compound & space group & system & method & remark & result \\
\hline
two-layer NbSe$_2$Te$_2$ & - & - & ML-r2SCAN+rVV10 & this method failed a lab check & work of separation 0.306 J/m² \\
trigonal Ti$_2$PdB$_3$ (titanium palladium boride) & P$\bar{3}$m1 & (0001)-oriented surface & ML-r²SCAN & - & adsorption energy of F by r2SCAN 0.18 eV \\